Estimates for ideal, clean interfaces

{"formula": "perovskite NdRhO₃ (100)/monoclinic AlNbO₄ (110) stack", "xc": "estimated r2SCAN+rVV10", "work of separation [J m⁻²]": 1.66}